Calculated results with some random noise added

| Compound | Symmetry | System | Method | Remark | Result |
|---|---|---|---|---|---|
| 3C-SiC | - | C_Si-O_C pair | approximate HSE06 | - | position of the +2/+1 level above the VBM 1.3 eV |
| C-type Y2O3 | - | hafnium atom occupying an yttrium site paired with a vacancy on the oxygen site | approximate HSE06 | - | transition level for -1/-2 relative to the VBM 5.33 eV |
| monoclinic ZrO2 | P21/c | nearest-neighbour pair of substitutional Mg on the Zr site and substitutional La on the Zr site | approximate HSE06 | the host may rearrange around La_Zr–Mg_Zr(+1); a lower state of La_Zr–Mg_Zr(+1) may be missing; the host may rearrange around La_Zr–Mg_Zr(0) | transition level above valence band (+1/0) 0.66 eV |
| wurtzite GaN | P63mc | lithium replacing a gallium atom beside substitutional fluorine on the nitrogen sublattice | approximate HSE06 | - | ε(+1/0) referenced to the valence band edge 0.13 eV |
| m-HfO2 | - | nearest-neighbour pair of one Nb atom in place of a host Hf atom and Ba at a site normally held by Hf | approximate HSE06 | - | ε(-1/-2) referenced to the valence band edge 4.01 eV |
| beta-Ga2O3 | - | Fe_Ga-In_Ga complex | approximate HSE06 | - | transition level above valence band (+1/0) 0.45 eV |
| Hf0.5Zr0.5O2 in hafnia's polar orthorhombic form, with Hf and Zr in alternate (001) planes | - | Ta_Hf-Y_Zr pair | approximate HSE06 | - | location of ε(0/-1) above the valence band edge 4.61 eV |
| C | Fd-3m | Al at a site normally held by C in the first coordination shell of an interstitial C atom | approximate HSE06 | Al_C–C_i(+3) has rearranged away from the named sites; Al_C–C_i(+3) may not be converged; Al_C–C_i(+2) has rearranged away from the named sites | ε(+3/+2) − E_V 0.5 eV |